Machine-learning estimates

Sm4RhIr3 (Pmm2) was studied in ML-DFT-r2SCAN, where its shear elastic modulus equals 31.7 GPa.

The (001) surface of Ba7Sr2CaAs4Au8 (Pmmn) was studied in ML-BEEF-vdW, on RPBE's structures, where its ΔE_CO* (BEEF-vdW) equals -0.45 eV.

Within ML-DFT-r2SCAN, a crystalline Sc3Hf electrode on HfSiO4 (remark: a learned potential made the glass; this method failed a lab check) is found to have an effective metal work function of 3.69 eV.

Within ML-DFT-HSE06, ZnBa2O3 (Imm2) is found to have a predicted band gap Eg of 3.08 eV.